* Re(0001) deposited on Sr-ended orthorhombic perovskite-structured SrZrO3(101): ML-r2SCAN+rVV10 with HSE06 band edges electron barrier 1.7 eV
* CoAl(110) deposited on A-type sesquioxide-structured La2O3(0001): ML-r2SCAN+rVV10 with HSE06 band edges electron barrier 2.1 eV